formula & space group & theory & result \\
\hline
Ti9Al2P2H2N11 & P-3m1 & ML-r2SCAN & average linear thermal expansivity at T = 300 K 8.3 10⁻⁶/K \\
YNiGe (yttrium nickel germanide) & Pnma & ML-r2SCAN, quasi-harmonic to first order & average linear CTE at 300 K (r2SCAN) 12.2 10⁻⁶/K \\
Ga3FeCo6Ge7 & P4/mmm & ML-r2SCAN, quasi-harmonic to first order & average linear CTE at 300 K (r2SCAN) 13.0 10⁻⁶/K \\
Sr$_{24}$UIn$_{4}$N$_{10}$ (strontium uranium indium nitride) & P2$_{1}$/m & ML-r2SCAN & average linear thermal expansivity at T = 300 K 13.6 10⁻⁶/K \\
Tm6Cu16Co7 & Fm-3m & ML-r2SCAN, quasi-harmonic to first order & average linear CTE at 300 K (r2SCAN) 13.3 10⁻⁶/K \\
NbCrC$_{2}$ (niobium chromium carbide) & R$\bar{3}$m & ML-r2SCAN, quasi-harmonic to first order & average linear CTE at 300 K (r2SCAN) 6.0 10⁻⁶/K \\
RbInSb$_{4}$ (rubidium indium antimonide) & C2 & ML-r2SCAN+rVV10 & average linear thermal expansivity at T = 300 K 16.2 10⁻⁶/K \\
NaYSe2 & Pmmn & ML-r2SCAN, quasi-harmonic to first order & average linear CTE at 300 K (r2SCAN) 17.8 10⁻⁶/K \\
Ca$_{9}$Al$_{7}$ZnGeN$_{15}$ & P$\bar{1}$ & ML-r2SCAN & average linear thermal expansivity at T = 300 K 8.3 10⁻⁶/K \\
Sm-Pd-Pb compound Sm$_{2}$Pd$_{2}$Pb & Pm & ML-r2SCAN, quasi-harmonic to first order & average linear CTE at 300 K (r2SCAN) 13.1 10⁻⁶/K \\
Ca$_{3}$CdO$_{4}$ (calcium cadmium oxide) & Pmn2$_{1}$ & ML-r2SCAN & average linear thermal expansivity at T = 300 K 6.2 10⁻⁶/K \\
Al$_{7}$In$_{7}$Ge$_{3}$N$_{18}$ & P$\bar{4}$m2 & ML-r2SCAN & average linear thermal expansivity at T = 300 K 3.4 10⁻⁶/K \\
Cd4Se3S & P-43m & ML-r2SCAN & average linear thermal expansivity at T = 300 K 4.2 10⁻⁶/K \\
HfTi$_{4}$O$_{10}$ (hafnium titanium oxide) & P4$_{2}$/mnm & ML-r2SCAN & average linear thermal expansivity at T = 300 K 8.0 10⁻⁶/K \\
YMg7Zr2 & P-6m2 & ML-r2SCAN & average linear thermal expansivity at T = 300 K 14.7 10⁻⁶/K \\
Sr2TaN3 & C2/c & ML-r2SCAN, quasi-harmonic to first order & average linear CTE at 300 K (r2SCAN) 9.9 10⁻⁶/K \\
Pr3NiTe & P21/m & ML-r2SCAN & average linear thermal expansivity at T = 300 K 13.0 10⁻⁶/K \\
La-Mg-Rh compound La$_{3}$MgRh & C2/m & ML-r2SCAN, quasi-harmonic to first order & average linear CTE at 300 K (r2SCAN) 11.9 10⁻⁶/K \\
ScFe$_{3}$O$_{6}$ (scandium iron oxide) & P2$_{1}$/c & ML-r2SCAN, quasi-harmonic to first order & average linear CTE at 300 K (r2SCAN) 8.0 10⁻⁶/K \\
Ga6MoO12 & R-3 & ML-r2SCAN, quasi-harmonic to first order & average linear CTE at 300 K (r2SCAN) 10.1 10⁻⁶/K \\
C9H20N2O4 & Cmc21 & ML-r2SCAN, quasi-harmonic to first order & average linear CTE at 300 K (r2SCAN) 23.7 10⁻⁶/K \\
Ru-Mn-Ga compound Ru$_{2}$MnGa & Fm$\bar{3}$m & ML-r2SCAN & average linear thermal expansivity at T = 300 K 8.3 10⁻⁶/K \\
Lu$_{2}$BeC$_{2}$ (lutetium beryllium carbide) & I4/mmm & ML-r2SCAN, quasi-harmonic to first order & average linear CTE at 300 K (r2SCAN) 6.5 10⁻⁶/K \\
Cu$_{2}$FeSiS$_{4}$ & Pmn2$_{1}$ & ML-r2SCAN & average linear thermal expansivity at T = 300 K 8.7 10⁻⁶/K \\
Co2TeO6 & P42/mnm & ML-r2SCAN, quasi-harmonic to first order & average linear CTE at 300 K (r2SCAN) 4.8 10⁻⁶/K \\
Cd3Sb2O6 & Pbam & ML-r2SCAN, quasi-harmonic to first order & average linear CTE at 300 K (r2SCAN) 8.8 10⁻⁶/K \\
Ga$_{24}$Si$_{5}$CO$_{48}$ & P2/m & ML-r2SCAN & average linear thermal expansivity at T = 300 K 4.3 10⁻⁶/K \\
CdCo$_{3}$B$_{6}$WC & P3m1 & ML-r2SCAN, quasi-harmonic to first order & average linear CTE at 300 K (r2SCAN) 7.1 10⁻⁶/K \\
Sr-Pt-Ag compound Sr$_{4}$PtAg & C2/c & ML-r2SCAN, quasi-harmonic to first order & average linear CTE at 300 K (r2SCAN) 17.4 10⁻⁶/K \\
SrCaMn$_{3}$O$_{8}$ (strontium calcium manganese oxide) & I4$_{1}$22 & ML-r2SCAN+U & average linear thermal expansivity at T = 300 K 6.9 10⁻⁶/K \\
Rh-Pt-Sn compound Rh$_{2}$PtSn$_{4}$ & R$\bar{3}$m & ML-r2SCAN, quasi-harmonic to first order & average linear CTE at 300 K (r2SCAN) 10.9 10⁻⁶/K \\
Ni3Pd4Cu & P4mm & ML-r2SCAN & average linear thermal expansivity at T = 300 K 13.3 10⁻⁶/K \\